Approximate values: calculated results with some random noise added.

The metastable transition level above valence band (+3/+2) obtained with approximate HSE06 hybrid DFT for a N–vacancy defect pair (N_O–V_Mg) in rock-salt MgO (remark: N_O–v_Mg(+3) can rearrange into a lower defect; N_O–v_Mg can rearrange into a lower defect) is about 1.03 eV.
Using approximate HSE06 hybrid DFT, we find that the metastable transition level above valence band (-1/-2) for a B–O defect pair (B_Si–O_N) in β-Si₃N₄ is about 4.62 eV.
Approximate r2SCAN meta-GGA | a Hf–vacancy defect pair (Hf_Si–V_Si) in α-quartz SiO₂ (P3₂21) (remark: Hf_Si–v_Si(-4) can rearrange into a lower defect; Hf_Si–v_Si(-4) has rearranged away from the named sites; Hf_Si–v_Si(-4) may not be converged; Hf_Si–v_Si can rearrange into a lower defect) | metastable transition level above valence band (-3/-4) | 4.77 eV
The approximate HSE06 hybrid DFT number for the metastable transition level above valence band (0/-1) of a F–vacancy defect pair (F_O–V_Ti) in rutile TiO₂ (remark: sensitive to the host's soft mode; the host may rearrange around F_O–v_Ti(0); F_O–v_Ti can rearrange into a lower defect) is about 1.2 eV.
We report the approximate PBE0 metastable transition level above valence band (+2/+1) for a N–vacancy defect pair (N_O–V_O) in bixbyite In₂O₃ (Ia3̄) as about 2.00 eV.
In the approximate HSE06 hybrid DFT description of a Ba–C defect pair (Ba_Hf–C_O) in baddeleyite-type HfO₂, the metastable transition level above valence band (0/-1) is about 3.4 eV.
